Surrogate-model predictions

Task: estimate the ML-predicted r2SCAN+rVV10 result for hexagonal MgB2 (10-11) on cubic CdSe (100) (remark: this method failed a lab check: work of separation).
Answer: work of interfacial separation 1.13 J/m²

Q: What does ML-predicted r2SCAN+rVV10 give for face-centered cubic Rh (110) on hexagonal Pm (0001)?
A: The work of interfacial separation is 4.46 J/m².

Q: What does ML-predicted r2SCAN+rVV10 give for hexagonal Zn (10-10) on rhombohedral NaYS2 (0001) (remark: this method failed a lab check: work of separation)?
A: The work of interfacial separation is 0.44 J/m².

Task: estimate the ML-predicted r2SCAN+rVV10 result for tetragonal Sr4P2O (101) on B1 MgO (100).
Answer: work of interfacial separation 0.49 J/m²

Q: What does ML-predicted r2SCAN+rVV10 give for Fm-3m RbBr(110) on F-43m ZnTe(110)?
A: The work of interfacial separation is 0.22 J/m².

Task: estimate the ML-predicted r2SCAN+rVV10 result for Rh(111) on Ta2O5(110) (B-type pentoxide structure) (remark: this method failed a lab check: a work of adhesion's change between two substrates).
Answer: work of separation (WoS) 1.4 J/m²

Task: estimate the ML-predicted r2SCAN+rVV10 result for B2 TmTl (111) on body-centered cubic Ta (111).
Answer: work of interfacial separation 2.93 J/m²

Task: estimate the ML-predicted r2SCAN+rVV10 result for hexagonal AuSn (10-10) on cubic LaMg (100).
Answer: work of interfacial separation 2.48 J/m²

Task: estimate the ML-predicted r2SCAN+rVV10 result for rhombohedral CuInO2 (01-12) on TiO2 (110) (P4_2/mnm).
Answer: work of interfacial separation 0.65 J/m²

Task: estimate the ML-predicted r2SCAN+rVV10 result for H-phase Ti2AlN (0001) on tetragonal ZrH2 (101).
Answer: work of interfacial separation 3.29 J/m²

Task: estimate the ML-predicted r2SCAN+rVV10 result for face-centered cubic Pt (111) on full-Heusler Co2MnSn (100).
Answer: work of interfacial separation 4.73 J/m²

Task: estimate the ML-predicted r2SCAN+rVV10 result for tetragonal Ca2ZnN2 (001) on rhombohedral GeTe (11-20).
Answer: work of interfacial separation 0.56 J/m²

Task: estimate the ML-predicted r2SCAN+rVV10 result for tetragonal Zr2Ni (110) on t-HfO2 (100) (remark: this method failed a lab check: work of separation).
Answer: work of interfacial separation 2.28 J/m²

Task: estimate the ML-predicted r2SCAN+rVV10 result for Pm-3m Ba3SnO(100) on Pnma NaMgF3(101) (remark: this method failed a lab check: work of separation).
Answer: work of interfacial separation 1.15 J/m²

Q: What does ML-predicted r2SCAN+rVV10 give for NaCl-type GdSb (100) on monoclinic Ga2S3 (010) (remark: this method failed a lab check: work of separation)?
A: The work of interfacial separation is 0.81 J/m².

Task: estimate the ML-predicted r2SCAN+rVV10 result for L12-ordered CuAu3 (100) on tetragonal CuAu (101).
Answer: work of interfacial separation 2.72 J/m²

Task: estimate the ML-predicted r2SCAN+rVV10 result for Re (0001) on top of rock salt-structured LiCl (001) (remark: this method failed a lab check: a work of adhesion's change between two substrates).
Answer: work of separation (WoS) 0.34 J/m²

Q: What does ML-predicted r2SCAN+rVV10 give for cubic SrO (100) on cubic C (110)?
A: The work of interfacial separation is 0.61 J/m².

Task: estimate the ML-predicted r2SCAN+rVV10 result for Fd-3m YIr2(110) on Pnma GdGaO3(001) (remark: this method failed a lab check: work of separation).
Answer: work of interfacial separation 2.19 J/m²

Q: What does ML-predicted r2SCAN+rVV10 give for β-Co (111) on tetragonal MoSi2 (110)?
A: The work of interfacial separation is 4.23 J/m².

Q: What does ML-predicted r2SCAN+rVV10 give for I-4 Ni3P(101) on P3112 V6C5(0001)?
A: The work of interfacial separation is 4.23 J/m².

Q: What does ML-predicted r2SCAN+rVV10 give for Fd-3m Bi2Ru2O7(110) on Fd-3m Y2Ti2O7(110) (remark: this method failed a lab check: work of separation)?
A: The work of interfacial separation is 1.93 J/m².

Q: What does ML-predicted r2SCAN+rVV10 give for tetragonal Pt2Si (112) on cubic TmAu (110)?
A: The work of interfacial separation is 3.29 J/m².

Task: estimate the ML-predicted r2SCAN+rVV10 result for orthorhombic Fe3Al2Si4 (021) on orthorhombic Sr2Ta2O7 (010) (remark: this method failed a lab check: work of separation).
Answer: work of interfacial separation 0.93 J/m²

Task: estimate the ML-predicted r2SCAN+rVV10 result for cubic PdCu3 (100) on tetragonal Mo2B (211).
Answer: work of interfacial separation 3.86 J/m²

Q: What does ML-predicted r2SCAN+rVV10 give for Fm-3m Pt(100) on Pnma NiSi(001)?
A: The work of interfacial separation is 4.87 J/m².

Task: estimate the ML-predicted r2SCAN+rVV10 result for Pm-3m YbHg(110) on P63/mmc SrIn2P2(0001) (remark: this method failed a lab check: work of separation).
Answer: work of interfacial separation 2 J/m²

Task: estimate the ML-predicted r2SCAN+rVV10 result for orthorhombic Cu3Ge (001) on cubic TmMg (100).
Answer: work of interfacial separation 2.88 J/m²

Q: What does ML-predicted r2SCAN+rVV10 give for monoclinic TiO (20-1) on tetragonal Sn (100)?
A: The work of interfacial separation is 1.58 J/m².

Q: What does ML-predicted r2SCAN+rVV10 give for cubic VH2 (110) on rutile-type CoF2 (110) (remark: this method failed a lab check: work of separation)?
A: The work of interfacial separation is 1.43 J/m².

Task: estimate the ML-predicted r2SCAN+rVV10 result for hexagonal Cd (0001) on orthorhombic Na2S5 (110) (remark: this method failed a lab check: work of separation).
Answer: work of interfacial separation 0.37 J/m²

Q: What does ML-predicted r2SCAN+rVV10 give for tetragonal Nb4N5 (100) on B1 NdTe (100)?
A: The work of interfacial separation is 1.87 J/m².